Machine-learning estimates, not calculations

formula	theory	remark	work of separation [J/m^2]
Pm-3m CsAu(110) on R-3m Sr2NBr(10-14)	ML-estimated r2SCAN+rVV10	-	0.47
orthorhombic BaPd(111)/C49 ZrSi2(021) interface	ML-estimated r2SCAN+rVV10	-	1.93
cubic LuPd(110)/orthorhombic ZrSi(010) interface	ML-estimated r2SCAN+rVV10	-	2.58
cubic SrO(100)/tetragonal MgSiAs2(001) interface	ML-estimated r2SCAN+rVV10	-	0.46
interface between Fe(110) and KBr(001)	ML-estimated r2SCAN+rVV10	this method failed a lab check: a work of adhesion's change between two substrates	0.43
monoclinic TaS3(10-1)/trigonal Ho2O2Se(0001) interface	ML-estimated r2SCAN+rVV10	this method failed a lab check: work of separation	0.36
tetragonal InGaP2(112) [zincblende (110)]/monoclinic Cu2SnS3(010) interface	ML-estimated r2SCAN+rVV10	-	1.63
hexagonal WN(10-10)/orthorhombic Y4C5(010) interface	ML-estimated r2SCAN+rVV10	-	2.06
hexagonal Ta3AlC2(0001)/body-centered cubic Mo(110) interface	ML-estimated r2SCAN+rVV10	-	5.53
orthorhombic CrB(111)/cubic LaSn3(111) interface	ML-estimated r2SCAN+rVV10	-	2.24
hexagonal Hf(10-10)/monoclinic V2O5(001) interface	ML-estimated r2SCAN+rVV10	this method failed a lab check: work of separation	5.36
tetragonal CuAl2(110)/3C-Ag(111) interface	ML-estimated r2SCAN+rVV10	-	2.28
hexagonal NiSb(10-10)/TiO2(101) [I41/amd] interface	ML-estimated r2SCAN+rVV10	this method failed a lab check: work of separation	0.36
trigonal Rb2PtC2(10-10)/trigonal La2O3(01-11) interface	ML-estimated r2SCAN+rVV10	-	0.24
cubic YPt3(111)/GaSe(0001) [P63/mmc] interface	ML-estimated r2SCAN+rVV10	this method failed a lab check: work of separation	0.78
Pm-3m MgAg(100) on R-3m Ba2PCl(10-14)	ML-estimated r2SCAN+rVV10	this method failed a lab check: work of separation	0.88
face-centered cubic Pt(111)/tetragonal TiAl3(001) interface	ML-estimated r2SCAN+rVV10	-	5.18
cubic Rb2O(111)/α-Li2O(111) interface	ML-estimated r2SCAN+rVV10	-	0.23
tetragonal TiAl3(001)/cubic LuPd(100) interface	ML-estimated r2SCAN+rVV10	-	3.15
interface between Cu3Au(111) and HfC(001)	ML-estimated r2SCAN+rVV10	this method has passed no lab check, and failed one on pairs that react	2.34
P6/mmm SrAg5(0001) on Fm-3m K2PdCl6(111)	ML-estimated r2SCAN+rVV10	this method failed a lab check: work of separation	1.53
interface between Zn(0001) and TaN-terminated Ta2N(11−21)	ML-estimated r2SCAN+rVV10	this method has passed no lab check, and failed one on pairs that react	2.56
trigonal ZrTe2(0001)/MgCu2-type YNi2(111) interface	ML-estimated r2SCAN+rVV10	-	1.88
Rh(111) on BN(110) (zinc blende structure)	ML-estimated r2SCAN+rVV10	this method failed its lab check	2.09